ML-r2SCAN predicts that Y6AlSe3S2 in C2/m, #12 has an E_form of -1.87 eV per atom.
ML-HSE06 gives a Cl-for-O substitution (Cl_O) in gold(III) oxide in Fdd2, #43 (remark: further charges may be stable) a (+1/0) CTL above the VBM of 1.81 eV.
ML-r2SCAN predicts that V2Mn4Al3 in P-3m1, #164 has an ω_p of 2.63 eV.
ML-r2SCAN with HSE06 band edges predicts that a native Cu interstitial (Cu_i) in copper metasilicate in Pbcm, #57 (remark: further charges may be stable) has a (+1/0) CTL above the VBM of 3.16 eV.
ML-r2SCAN+rVV10 predicts that Rb2Pa2CeTe6 in C2/m, #12 has a predicted band-gap energy of 0.00 eV.
ML-r2SCAN gives Sr6N3I2H in P-3m1, #164 an electronic contribution to the dielectric constant from r2SCAN of 4.99.
ML-r2SCAN gives the interchange of one As atom and one Cl atom in Li6O(AsO4)Cl in F-43m, #216 (charge: 0) an energy cost of swapping two nearby atoms of 7.44 eV.
ML-r2SCAN+U gives Nb3(PO4)4 in P2_1/c, #14 a m_e* of 7.3 mₑ.
ML-r2SCAN gives ScCoAs in Pnma, #62 an E_form of -0.94 eV per atom.
ML-r2SCAN gives the (01-12) surface of Na2FeTi3O8 in R3m, #160 an E_surf of 0.79 J/m^2.
ML-r2SCAN predicts that melt-quenched amorphous Si17.6Sc12Ta3.2La2.5O64.8 (remark: a learned potential made the glass) has a ΔE_form of -3.22 eV per atom.
ML-r2SCAN+rVV10 gives Pm-3m FeRh(100) on R-3 ZnTiO3(0001) (remark: this method failed a lab check) an interface separation energy of 1.76 J/m^2.
ML-r2SCAN predicts that an amorphous SiO2/HfO2 stack with an oxide layer whose cations are 75% protactinium and 25% yttrium (remark: a learned potential made the glass; this method failed a lab check; the HfO2 is largely crystalline) has a V_th shift of -0.178 V.
ML-r2SCAN with HSE06 band edges predicts that the β-Ga2O3(100)/ScAs interface (remark: this method failed a lab check) has a barrier height Φ_Bn of 0.25 eV.
an ML model of a dielectric-dependent hybrid+SOC gives the K0.5Ag0.5NbO3/KTaO3 heterojunction, coherently strained to (001)-oriented Ba0.5Pb0.5Hf0.25Sn0.75O3 (remark: this method failed a lab check) a CBO (KTaO3 relative to K0.5Ag0.5NbO3) of 0.56 eV.
ML-r2SCAN, quasi-harmonic to first order gives ZnGeSO6 in P312, #149 a direction-averaged linear expansion coefficient α_L(300 K) computed with the r2SCAN functional of 8.9 10⁻⁶/K.